Surrogate-model predictions

ZB GaAs, P–vacancy defect pair (P_As–V_Ga) by ML-predicted hybrid DFT (HSE06) => binding energy Eb (p-type limit, EF = Ev, positive = bound) 0.24 eV